Task: estimate the ML-r2SCAN result for Ti in Cu at 700 K.
Answer: grain-boundary segregation free energy ΔG_seg -0.43 eV

Task: estimate the ML-r2SCAN result for the Ag host with Bi solute at T = 600 K.
Answer: grain-boundary segregation free energy ΔG_seg -0.33 eV